Output of a DFT surrogate for possibly hypothetical materials.

When the In0.625Al0.0625Ga0.3125P/Al0.125Ga0.875As0.875P0.125 heterojunction, coherently strained to (001)-oriented GaAs is calculated with ML-HSE06 + spin-orbit coupling (remark: this method failed a lab check), the hole barrier from the first layer into the second is -0.34 eV.
When CuGa2 on InAlAs2 (001) is calculated with ML-r2SCAN meta-GGA, the interface energy is 0.61 J/m².